Values estimated by a neural network

At the ML-r2SCAN+U level, ScCrO4 (space group P21/c) (at 300 K) shows a lattice thermal diffusivity of 1.6 mm²/s.

According to ML-r2SCAN+rVV10, Ag(111) on Pd2Si(10−11) (Fe2P structure) has an interface spacing of 1.9 Å.

At the ML-r2SCAN meta-GGA level, LaGaAl (space group P21/c) shows an interband part of Im ε(ω) at a photon energy of 0.75 eV of 30.

At the ML-r2SCAN+rVV10 shifted to the HSE06 gap level, Pb2CuO2F2 (space group I4/mmm) shows a refractive index at 589 nm (E ⊥ c) of 2.4.

According to ML-r2SCAN meta-GGA, NaLiTcF6 (space group P-31c) has an electron effective mass along the c axis of 40 m_0.

At the ML-r2SCAN meta-GGA level, Zr2MnIrC4 (space group P3121) shows a min(E_non-FM) − EFM of -15 meV per magnetic atom.

According to ML-r2SCAN meta-GGA, AgAlTeSe4 (space group Cc) has a predicted direct gap Eg,dir with spin-orbit coupling included of 1.2 eV.

At the ML-r2SCAN meta-GGA level, Zr5Ir (space group Fm-3m) shows an rms Fermi velocity ⟨v_F²⟩^(1/2) of 3.4 ×10⁵ m/s.

According to ML-r2SCAN+rVV10 and r2SCAN, Bi2Se2Te (space group R-3m) has a ν of the strongest IR band of 66 cm⁻¹.

At the ML-r2SCAN meta-GGA level, WGe (space group Pnma) shows an interband part of Im ε(ω) at a photon energy of 1.25 eV of 28.

At the ML-r2SCAN meta-GGA level, neutral v_Ta in V7TaC8 (space group Fm-3m) (Ta-rich) shows a ΔM_net of 0.0 μB.

At the ML-r2SCAN+rVV10 level, Hg2Zn3TeSe4 (space group Imm2) shows a predicted minimum direct band gap of 0.4 eV.